Estimated by a model fitted to DFT

| crystal | case | method | remark | transition level above valence band (0/-2) [eV] |
|---|---|---|---|---|
| monoclinic HfO2 | H at an interstitial site adjacent to the Li interstitial | surrogate HSE06 | shallow levels aren't counted | 5.69 |